Surrogate-model predictions

surrogate r2SCAN+rVV10 gives R-3m HgIn(01-12) on Pnma PbCl2(001) (remark: this method failed a lab check: work of separation) a work of separation of 0.34 J/m². surrogate r2SCAN+rVV10 predicts that a Zr2InN (10-10)/hexagonal GaN (10-10) junction (remark: this method failed a lab check: work of separation) has a work of separation of 1.92 J/m². surrogate r2SCAN+rVV10 predicts that a LaRhO3 (001)/ZnAl2O4 (110) junction has a work of separation of 3.05 J/m². surrogate r2SCAN+rVV10 predicts that a BaNbO3 (100)/PdSe2 (001) junction (remark: this method failed a lab check: work of separation) has a work of separation of 1.35 J/m². surrogate r2SCAN+rVV10 predicts that a ZnTe (111)A/Li3P (10-10) junction has a work of separation of 0.88 J/m². surrogate r2SCAN+rVV10 predicts that a Ti2GaC (0001)/LaMg (110) junction has a work of separation of 2.66 J/m². surrogate r2SCAN+rVV10 predicts that a Rh (110)/Nb3Pt (110) junction has a work of separation of 6.52 J/m². surrogate r2SCAN+rVV10 gives Pbam Y4C5(110) on P63mc CdS(11-20) (remark: this method failed a lab check: work of separation) a work of separation of 1.33 J/m². surrogate r2SCAN+rVV10 predicts that Ce (001) bonded to SrMoO4 (001) (remark: this method failed a lab check: a work of adhesion's change between two substrates) has a work of separation of 1.39 J/m². surrogate r2SCAN+rVV10 predicts that R-3m CsICl2(10-11) on F-43m ZnTe(110) has a work of separation of 0.53 J/m². surrogate r2SCAN+rVV10 predicts that Pm-3n V3Sn(100) on Fm-3m Pt(100) has a work of separation of 5.34 J/m². surrogate r2SCAN+rVV10 gives a Cs2TeCl6 (100)/monoclinic HfZrO4 (001) [ferroelectric hafnia (100)] junction a work of separation of 0.25 J/m². surrogate r2SCAN+rVV10 gives Fm-3m Pt(110) on I4/mmm Gd2BiO2(001) a work of separation of 4.12 J/m². surrogate r2SCAN+rVV10 predicts that a ZrSi2 (001)/Si (110) junction (remark: this method failed a lab check: work of separation) has a work of separation of 2.12 J/m². surrogate r2SCAN+rVV10 predicts that a Rh (110)/YB4 (110) junction has a work of separation of 4.69 J/m². surrogate r2SCAN+rVV10 gives a ZrMo2 (111)/NbAu2 (10-10) junction a work of separation of 5.47 J/m². surrogate r2SCAN+rVV10 gives Fd-3m MgCu2(110) on Fm-3m HoN(100) (remark: this method failed a lab check: work of separation) a work of separation of 1.83 J/m². surrogate r2SCAN+rVV10 predicts that a Pb (100)/TeO3 (01-12) junction (remark: this method failed a lab check: work of separation) has a work of separation of 2.65 J/m². surrogate r2SCAN+rVV10 gives a Pt3Si (10-1)/Sr3Ti2O7 (001) junction (remark: this method failed a lab check: work of separation) a work of separation of 1.77 J/m². surrogate r2SCAN+rVV10 gives a PtIn2 (111)/RbF (100) junction (remark: this method failed a lab check: work of separation) a work of separation of 0.47 J/m². surrogate r2SCAN+rVV10 predicts that Fd-3m YRh2(111) on P63/mmc MoTe2(0001) (remark: this method failed a lab check: work of separation) has a work of separation of 1.54 J/m². surrogate r2SCAN+rVV10 predicts that Fm-3m NbC(100) on P63/mmc BaAgSb(10-12) (remark: this method failed a lab check: work of separation) has a work of separation of 1.02 J/m². surrogate r2SCAN+rVV10 predicts that a HoHg (100)/monoclinic BiVO4 (010) junction (remark: this method failed a lab check: work of separation) has a work of separation of 3.57 J/m². surrogate r2SCAN+rVV10 gives a SrGa4 (112)/ZnTe (110) junction (remark: this method failed a lab check: work of separation) a work of separation of 0.74 J/m².